Predictions of a model fitted to DFT for real and hypothetical materials (not simulated directly).

Within ML-DFT (r2SCAN), Ba3InLiO5S6Sn3 (P-1) is found to have a direction-averaged phonon thermal conductivity of the isotopically pure crystal at 300 K from the Boltzmann transport equation with r2SCAN of 1.2 W/m·K.
Within ML-DFT (r2SCAN), F2OSn (P2_1) (at 300 K) is found to have a κ_L (isotopically pure) of 5 W/m·K.
As8S24Sn9Sr3 (P2_1) (temperature: 300) was studied in ML-r2SCAN+rVV10, where its direction-averaged phonon thermal conductivity of the isotopically pure crystal at 300 K from the Boltzmann transport equation with r2SCAN equals 0.4 W/m·K.
Within ML-DFT (r2SCAN), O8RbV3 (P2_1/m) (at 300 K) is found to have a κ_L (isotopically pure) of 1.7 W/m·K.